A fitted model's guesses for materials that may not exist:

When orthorhombic LaZn<sub>2</sub> in Imma, orthorhombic is calculated with ML-r2SCAN, the vibrational free energy (100 K) is 12.3 meV/atom.
When tetragonal ordered Cu<sub>2</sub>Cd<sub>0.5</sub>Mg<sub>0.5</sub>PbS<sub>4</sub> in P-42m, tetragonal is calculated with ML-r2SCAN, the vibrational free energy (100 K) is 27.7 meV/atom.
When La2CrFe11Ag12 in Imm2 is calculated with ML-r2SCAN, the vibrational free energy (100 K) is 19.1 meV/atom.
We ran ML-r2SCAN+rVV10 on orthorhombic Cd<sub>3</sub>Se<sub>2</sub>Br<sub>2</sub> in Pnnm, orthorhombic and found that its vibrational free energy (100 K) is 9.8 meV/atom.
When monoclinic Ba<sub>2</sub>In<sub>2</sub>O<sub>5</sub> in C2/m, monoclinic is calculated with ML-r2SCAN, the vibrational free energy (100 K) is 43.6 meV/atom.
When triclinic Ti<sub>4</sub>Cr<sub>8</sub>In<sub>3</sub>Te<sub>8</sub>N<sub>16</sub> in P-1, triclinic is calculated with ML-r2SCAN, the vibrational free energy (100 K) is 57.9 meV/atom.
When triclinic GaNbO<sub>2</sub> in P-1, triclinic is calculated with ML-r2SCAN, the vibrational free energy (100 K) is 56.2 meV/atom.
We ran ML-r2SCAN+U on CaP2O6 in C2/c and found that its vibrational free energy (100 K) is 93.6 meV/atom.
When orthorhombic NiW<sub>3</sub> in Pnma, orthorhombic is calculated with ML-r2SCAN, the vibrational free energy (100 K) is 28.7 meV/atom.
We ran ML-r2SCAN+rVV10 on orthorhombic Cs<sub>2</sub>FeS<sub>2</sub> in Ibam, orthorhombic and found that its vibrational free energy (100 K) is 16.8 meV/atom.
We ran ML-r2SCAN on CuIn2O4 in Fd-3m and found that its vibrational free energy (100 K) is 55.5 meV/atom.
When tetragonal TlCuPO<sub>4</sub> in I-4, tetragonal is calculated with ML-r2SCAN, the vibrational free energy (100 K) is 70.4 meV/atom.
We ran ML-r2SCAN+rVV10 on monoclinic Ba<sub>2</sub>CaAl<sub>2</sub>P<sub>4</sub> in C2/m, monoclinic and found that its vibrational free energy (100 K) is 35.4 meV/atom.
We ran ML-r2SCAN on AgCrSe2 in R3m and found that its vibrational free energy (100 K) is 19.2 meV/atom.
We ran ML-r2SCAN+rVV10 on cubic Co<sub>5</sub>PtSe<sub>6</sub>S<sub>2</sub> in F-43m, cubic and found that its vibrational free energy (100 K) is 35.0 meV/atom.
We ran ML-r2SCAN on MgPr2O4 in Pnma and found that its vibrational free energy (100 K) is 54.3 meV/atom.